# Properties predicted by machine learning

When C4H8N12O6 in P2_1/c, no. 14 is calculated with ML-r²SCAN+rVV10, the estimated band gap E_g is 2.9 eV.
We ran ML-r²SCAN+rVV10 on BL InSiTe3 (remark: this method failed a lab check) and found that its reversible work of separation per unit interface area is 0.26 J m-2.
We ran ML-r²SCAN on Ti2AuGa in Cmmm and found that its plasma frequency ω_p is 4.4 eV.
We ran ML-HSE on the point defect Al_Si in wurtz-stannite Cu2HgSiS4 (remark: further charges may be stable) and found that its charge-state transition level (0/-1) referenced to the VBM is 0.1 eV.
When a (201)-oriented HgMg(SeO4)2 surface in P2_13, no. 198 (from the bulk band edges) is calculated with ML-r²SCAN, the ionization potential (IP) is 8.6 eV.
We ran ML-r²SCAN on the (101) surface of SrMoO4 in I41/a (from the bulk band edges) and found that its ionization potential (IP) is 6.2 eV.
When CdTe0.25S0.75/AlSb0.75P0.25, pseudomorphic on GaSb(110) is calculated with ML-HSE06 with spin–orbit coupling (remark: this method failed a lab check), the valence band offset of the first layer with respect to the second layer is -1.0 eV.
When a-Nb0.9Tm0.1O2.4/SiGe is calculated with ML-r²SCAN with hybrid band edges (remark: a learned potential made the glass; this method failed a lab check; 4f levels left out), the conduction-edge offset (insulator minus the semiconductor) is 0.5 eV.